Surrogate-model predictions

formula	theory	remark	work of interfacial separation [J m-2]
orthorhombic VB (010) grown on hexagonal ZrB₂ (101̄1)	estimated r²SCAN+rVV10	-	4.88
tetragonal Nb₂₁S₈ (110) grown on monoclinic In₂Ge₂O₇ (110)	estimated r²SCAN+rVV10	this method failed a lab check: work of separation	3.06
CsCl-type ThTe (100) grown on PbFCl-type BaHCl (001)	estimated r²SCAN+rVV10	this method failed a lab check: work of separation	0.54
cubic CoSi (100) grown on orthorhombic Cr₃C₂ (001)	estimated r²SCAN+rVV10	-	4.06
P21212 Pd7Se4(110) on R-3m KLaTe2(10-14)	estimated r²SCAN+rVV10	this method failed a lab check: work of separation	1.08
orthorhombic MgSiN₂ (100) grown on tetragonal CuAlS₂ (101)	estimated r²SCAN+rVV10	-	1.45
Cmcm NbB(010) on P4/nmm CaHBr(001)	estimated r²SCAN+rVV10	this method failed a lab check: work of separation	0.43
P-3m1 La2O3(0001) on I-42d AgAlSe2(101)	estimated r²SCAN+rVV10	-	1.15